Surrogate-model predictions

P-62m Pd2Ge(10-10) on P3221 SiO2(10-11) / ML-estimated r2SCAN+rVV10 (remark: this method failed a lab check: work of separation) / work of separation: 1.78 J/m^2
RuAs2(010) with a ScGe2(021) overlayer / ML-estimated r2SCAN+rVV10 (remark: this method failed a lab check: work of separation) / work of separation: 1.76 J/m^2
ZrSi2(010) with a SrNbO3(101) overlayer / ML-estimated r2SCAN+rVV10 / work of separation: 2.56 J/m^2
CaZn2As2(10-11) with a ThIr5(10-10) overlayer / ML-estimated r2SCAN+rVV10 (remark: this method failed a lab check: work of separation) / work of separation: 2.04 J/m^2
CuAlTe2(103) with a Ti3AlC2(0001) overlayer / ML-estimated r2SCAN+rVV10 (remark: this method failed a lab check: work of separation) / work of separation: 2.75 J/m^2
Ta3N5(011) covered by Ba(110) / ML-estimated r2SCAN+rVV10 (remark: this method failed its lab check) / work of separation: 1.97 J/m^2
CuZn(110) on Zr-ended ZrB2(0001) (aluminium diboride structure) / ML-estimated r2SCAN+rVV10 (remark: this method has passed no lab check, and failed one on pairs that react) / work of separation: 3.7 J/m^2
Cu2CdSiTe4(001) with a Zr(10-11) overlayer / ML-estimated r2SCAN+rVV10 (remark: this method failed a lab check: work of separation) / work of separation: 2.35 J/m^2
Ibam Ti6Ge5(110) on Fm-3m Pt(111) / ML-estimated r2SCAN+rVV10 / work of separation: 4.69 J/m^2
P63/m Nb3S4(10-10) on Fm-3m HfC(100) / ML-estimated r2SCAN+rVV10 / work of separation: 1.78 J/m^2
Pt2Te3(0001) with a CuAl(001) overlayer / ML-estimated r2SCAN+rVV10 / work of separation: 1.13 J/m^2
Ti3InN(100) with a LaTe(100) overlayer / ML-estimated r2SCAN+rVV10 / work of separation: 1.33 J/m^2
PtSn(10-10) with a Mo2N(001) overlayer / ML-estimated r2SCAN+rVV10 / work of separation: 1.88 J/m^2
CuAl(001) with a Re(0001) overlayer / ML-estimated r2SCAN+rVV10 / work of separation: 3.55 J/m^2
PrOI(001) with a KBr(100) overlayer / ML-estimated r2SCAN+rVV10 / work of separation: 0.16 J/m^2
Pm-3n Nb3Au(100) on Immm Nb3B4(001) / ML-estimated r2SCAN+rVV10 / work of separation: 4.6 J/m^2
CsPbF3(110) with an Ag2O(100) overlayer / ML-estimated r2SCAN+rVV10 / work of separation: 0.75 J/m^2
Ti3InN(110) with a Ti2GaC(0001) overlayer / ML-estimated r2SCAN+rVV10 / work of separation: 3.75 J/m^2
Sr(001) on MgCO3(10−14) (calcite structure) / ML-estimated r2SCAN+rVV10 (remark: this method failed a lab check: a work of adhesion's change between two substrates) / work of separation: 0.63 J/m^2
N-ended tungsten carbide-structured TaN(10−12) covered by Sr(111) / ML-estimated r2SCAN+rVV10 (remark: this method has passed no lab check, and failed one on pairs that react) / work of separation: 2.14 J/m^2
Ta3B2(110) with a Ta2Si(112) overlayer / ML-estimated r2SCAN+rVV10 / work of separation: 5.01 J/m^2
ErAuSn(110) with a RuTe2(110) overlayer / ML-estimated r2SCAN+rVV10 / work of separation: 2.07 J/m^2
LaSF(101) with a La2O2S(01-11) overlayer / ML-estimated r2SCAN+rVV10 / work of separation: 1.17 J/m^2
BaO2(001) with a HfRu(111) overlayer / ML-estimated r2SCAN+rVV10 (remark: this method failed a lab check: work of separation) / work of separation: 3.99 J/m^2